Neural-network predictions for possibly hypothetical materials (not first-principles results):

Calculations on triclinic NH4HPO3F (space group P-1) with ML-r2SCAN+rVV10 yield a shear elastic modulus of 10.6 GPa.

Calculations on amorphous Si0.61Ta0.35B0.04O2.155 with ML-r2SCAN with HSE06's shift (remark: a learned potential made the glass; this method failed a lab check) yield an estimated Tauc-plot optical bandgap of 5.26 eV.